Estimates, from a fitted model

The ML-estimated bandgap of O6PTa3 has a value of 0.40 electronvolts. The ML-estimated bandgap of In0.2Ga0.82As0.8P0.18 has a value of 1.4 electronvolts.